Estimated by a model fitted to DFT

With estimated r²SCAN+rVV10, we obtain for a Ta(100)/NaBr(110) stack (remark: this method failed a lab check: work of separation) a work per unit area to separate the interface into two free surfaces of 0.62 J/m2. Calculations on a MgCu$_{2}$(110)/CaSe(100) stack with estimated r²SCAN+rVV10 (remark: this method failed a lab check: work of separation) yield a work per unit area to separate the interface into two free surfaces of 1.14 J/m2. Calculations on an AgAuF$_{4}$(100)/Ba$_{2}$ZnO$_{3}$(001) stack with estimated r²SCAN+rVV10 yield a work per unit area to separate the interface into two free surfaces of 1.05 J/m2. With estimated r²SCAN+rVV10, we obtain for a ZrMo$_{2}$(110)/AgCl(110) stack (remark: this method failed a lab check: work of separation) a work per unit area to separate the interface into two free surfaces of 2.66 J/m2. With estimated r²SCAN+rVV10, we obtain for a LaMg(110)/Cs$_{2}$O(10-14) stack (remark: this method failed a lab check: work of separation) a work per unit area to separate the interface into two free surfaces of 0.91 J/m2. With estimated r²SCAN+rVV10, we obtain for a Co$_{2}$AlSi$_{2}$(0001)/Lu(10-10) stack a work per unit area to separate the interface into two free surfaces of 3.69 J/m2. Calculations on an IrF$_{3}$(10-14)/KNbO$_{3}$(010) stack with estimated r²SCAN+rVV10 yield a work per unit area to separate the interface into two free surfaces of 2.3 J/m2. Calculations on a CoF$_{2}$(100)/RuSi(100) stack with estimated r²SCAN+rVV10 yield a work per unit area to separate the interface into two free surfaces of 0.86 J/m2.